Estimates for ideal, clean interfaces

orthorhombic MgGeN2(010)/zinc-blende BeTe(110) junction by estimated r²SCAN+rVV10 → work of separation 0.99 J/m^2
cubic TaIr3(100)/hexagonal Ti(0001) junction by estimated r²SCAN+rVV10 → work of separation 6.56 J/m^2
film of TiAl(101) on TiB(210) by estimated r²SCAN+rVV10 (remark: this method has passed no lab check, and failed one on pairs that react) → work of separation 4.02 J/m^2
Pnma Cr3C2(001) on R-3m Sr3V2O8(01-15) by estimated r²SCAN+rVV10 (remark: this method failed a lab check: work of separation) → work of separation 1.66 J/m^2
cubic Mo3Ge(100)/tetragonal Ba2PbO4(001) junction by estimated r²SCAN+rVV10 (remark: this method failed a lab check: work of separation) → work of separation 2.5 J/m^2
body-centered tetragonal In(101)/cubic BeS(100) junction by estimated r²SCAN+rVV10 (remark: this method failed a lab check: work of separation) → work of separation 0.65 J/m^2
I4/mmm TiGa3(001) on R-3m Bi(0001) by estimated r²SCAN+rVV10 → work of separation 1.12 J/m^2
film of Mo(110) on YPO4(100) by estimated r²SCAN+rVV10 (remark: this method failed a lab check: a work of adhesion's change between two substrates) → work of separation 1.08 J/m^2